Machine-learning estimates for known or invented materials (not first-principles results)

Calculations on the (010) surface of Zn2CP2O6Cl2·5H2O (space group P-1) with ML-r2SCAN+rVV10 yield an ionization energy of 7.20 eV.
Calculations on AgRhO2 (space group P63/mmc) with ML-r2SCAN+U yield an effective hole mass of 2.79 m0.
With ML-DFT (r2SCAN), we obtain for Na2AlZn4BTe8 (space group C2) a shear modulus G of 14.7 GPa.
Calculations on CaHgSi2P4 (space group Fmmm) with ML-r2SCAN and r2SCAN+rVV10 yield a static dielectric constant ε0 of 18.7.